## rhombohedral MoS2(0001) covered by AlGaN2(010) [wurtzite (10-10)]
ML-r2SCAN+rVV10 results
interface dipole: 0.17 eV

## In4Sn3O12(001) covered by RhTe(10-10)
ML-r2SCAN+rVV10 results
shortest distance across: 2.07 Å

## F2MgMnO8P2Zn (P-1, #2), at 300 K
ML-r2SCAN+U results
lattice thermal conductivity: 4.9 W/(m K)

## IrNbS4 (Pmn21, #31)
ML-r2SCAN+rVV10 results
bulk over shear modulus: 1.84

## Ba2Ga2LaLuO8 (P21, #4)
ML-r²SCAN results
electronic polarisability: 24.9 Å³ per formula unit

## Ca2MgPd2 (P4/mbm, #127)
ML-r²SCAN results
lowest plasmon: 7.5 eV

## Au6Cu2Ga3Ge (Im-3m, #229)
ML-r²SCAN results
rms Fermi velocity: 10.0 ×10⁵ m/s

## C12H21CuN2Ti (P-1, #2)
ML-r2SCAN+rVV10 results
distance to the next conduction band: 0.06 eV